Estimates, from a fitted model

Columns: ML-estimated Debye temperature Θ_D [K]; ML-estimated volume per atom [Å³ per atom]; ML-estimated formation enthalpy [eV/atom]; ML-estimated Young's modulus [GPa]
Ta-Ru compound Ta₁.₃₈Ru₀.₆₂: 329 16.42 -0.33 281
vanadium nickel phosphide VNiP: 502 11.75 -0.77 259
calcium sodium phosphide CaNaP: 409 23.4 -1.01 73
Sr2Cr2CuAs2O2: 291 16.45 -1.54 124
SrY2ZnSe5: 252 25.2 -1.88 72
TbPPd: 291 18.31 -1.37 140
CrSeF: 297 16.73 -1.67 68
LuGa2: 282 19.67 -0.63 130
RbVCuTe3: 144 28.9 -0.58 29.7
LuZr₃Ge₂Os₂: 302 18.49 -0.75 200
zirconium niobium cobalt antimonide Zr₀.₀₁₆Nb₀.₇₈₄CoSb: 374 17.85 -0.36 190
orthorhombic LaZn₃As₂.₉P₀.₁ (Pnma): 295 21.4 -0.68 96
strontium cobalt iodide SrCo₂I₉: 114 38.7 -0.65 16.8
Zr-Nb compound ZrNb₁₁: 252 18.47 -0.03 83
manganese copper sulfide Mn₂CuS₃: 276 18.78 -0.76 59
Mg-Ga-Co compound MgGaCo₃: 386 13.11 -0.19 159
LuMn₂AlCu₂S₆: 285 19.82 -1.18 71
SrAu2Se2: 140 25.4 -0.86 36.6
thallium potassium magnesium fluoride Tl₀.₉K₀.₁MgF₃: 327 14.39 -3.04 86
Fe-Pd-Sn compound FePdSn₆: 234 21.8 -0.17 92
Y-Ga-Ni compound YGaNi₂: 313 16.23 -0.54 125
EuAl5: 363 21.2 -0.27 87
palladium monochloride: 171 20.4 -0.47 31.4
Al₁.₀₁Co₀.₂₉₇Sb₀.₁₉₈Ni₀.₄₉₅: 456 14.35 -0.52 195
YAgS3: 254 21.4 -1.24 62
Ti-Pd-Zn compound TiPd₂Zn: 258 14.82 -0.56 110
Re₀.₈Si₃Mo₄.₂: 456 14.07 -0.38 323
strontium palladium hydride Sr₂PdH₄: 328 14.81 -0.60 73
SnP₇Pd₃: 368 17.56 -0.36 140
Sr₂Mn₂CuP₂O₂: 314 16.20 -1.62 127
gadolinium ruthenium silicide GdRuSi₃: 375 16.84 -0.70 161
lanthanum neodymium chromium sulfide La₀.₂Nd₀.₈CrS₃: 357 19.41 -1.65 114